| Formula | Symmetry | Case | Theory | Remark | Result |
|---|---|---|---|---|---|
| MnAs2O6 | P-31m, #162 | - | ML-r²SCAN+rVV10 | - | bulk modulus 158 GPa |
| Ca4Mn5Te3O18 | C2/c | - | ML-r²SCAN+U | - | mean electron mass 0.51 electron masses |
| BaNa6Ga2Sn2P6 | R3m, #160 | - | ML-r2SCAN | - | energy of formation -0.59 eV per atom |
| V15Pt2Zn | P-31m, #162 | - | ML-r2SCAN | - | shear modulus 80 GPa |
| Mn2Tl9Si4As6 | P321, #150 | - | ML-r2SCAN | - | plasma frequency 1.59 eV |
| MgY2O4 | Fd-3m | interstitial Sb | an ML model of the study of a defect (r²SCAN, against HSE06's band edges) | further charges may be stable | defect's formation energy in mid-gap, under the growth that favours it 3.28 eV |
| NbLa7 | Fm-3m, #225 | - | ML-PBEsol | - | resistivity at 300 K 106 μΩ cm |
| AgCo4GaSe8 (110) surface | F-43m, #216 | from the bulk band edges | ML-HSE06 | - | ionization potential 5.72 eV |